Neural-network predictions

an ML model of the study of adsorption in HSE06 (starting from r2SCAN+rVV10's structures) gives Ti3Si(100) (Pm-3n) an adsorption energy E_ads of H at the HSE06 level of -1.24 eV.

an ML model of the study of a defect (r2SCAN, against HSE06's band edges, with one trapped carrier's self-interaction removed) gives aluminum incorporated on the titanium sublattice (Al_{Ti}) in ZnTiO3 (R3c) (remark: further charges may be stable) a ΔE_f of the defect at midgap under optimal growth conditions for its formation of 0.29 eV.

ML-DFT-r2SCAN gives a neutral nitrogen vacancy (V_{N}) in Ga2Hf5N3 (R-3m) (μ_N at the N-rich limit) a formation energy E_f of 3.89 eV.

ML-r2SCAN+rVV10 predicts that Ba4Sr2Au3I21 (P2/m) has a bulk elastic modulus of 16.6 GPa.

ML-DFT-r2SCAN gives Er2ScNi3Pt (R-3) an elastic shear modulus of 33.6 GPa.

ML-r2SCAN+rVV10 gives Pmc21 AlGaN2(100) [wurtzite (11-20)] on Cmcm ZrGe2(010), fit 2 (remark: this method failed a lab check) a W_sep of 2.93 J m⁻².

ML-r2SCAN+rVV10 predicts that Y2Sc7Mn2Sb21Te47 (Imm2) has a predicted VBM–CBM gap of 0.46 eV.

ML-r2SCAN+rVV10 gives bilayer NbBr2 (remark: this method failed a lab check) a work of separation W_sep of 0.231 J m⁻².